Estimates, from a fitted model

Columns: ML-estimated coefficient of linear thermal expansion [ppm/°C]; ML-estimated enthalpy of formation [eV/atom]; ML-estimated Debye temperature [kelvins]; ML-estimated Young's modulus [gigapascals]
NdVAs4O14 7.1 -1.94 376 80
YV3O9 6.2 -2.72 381 73
BaBiIS2 18.2 -1.27 166 38
Sr0.87Ca0.13CO3 22.6 -2.54 416 74
Al0.99Sc0.01N 3.9 -1.64 949 310
LaNaSb2 19.5 -0.94 218 56
Nb2Se3O11 15.9 -1.71 300 60
In2.84As3.9P0.1 9.5 -0.21 222 64
Sr4ErB3O10 9.7 -3.25 409 100
Rb5Na6(BO2)11 22.0 -2.52 351 48
Bi2Mo9C2N7 8.3 -0.30 402 250
In3.84O12Sn3Y0.16 9.1 -1.96 447 200
BaTlBr3 30.0 -1.88 127 23
CaSe2 16.3 -1.49 267 66
ErMg4BiB6O16 7.5 -2.79 546 150
ReF2 9.8 -1.62 287 100
PdCl4 26.4 -0.41 166 21
FeH24Ru2S2N6O14 21.8 -0.81 355 36
ScCa13 22.1 -0.03 232 21
BaCo2.63Ni0.37Ta4O14 7.5 -2.67 418 200
Br2O5 43.6 0.03 222 28
Fe2Si0.96Ge0.04 11.6 -0.30 567 270
Sc0.91Yb0.09BO3 3.7 -3.36 653 200
Na0.99Co0.79Fe0.21N2 16.2 -0.11 395 90
GaTm2V5O17 5.0 -2.74 400 100
Ti0.9Nb0.1 9.9 -0.02 315 100
NaEuO2 14.1 -2.81 372 120
Al0.25Ga0.75 18.9 -0.05 295 79
Na0.98Fe0.4Co0.6O2 9.9 -1.69 553 190
CsGeFeO4 (Pna21) 11.6 -1.93 292 55
RbYCl4 26.5 -2.53 182 22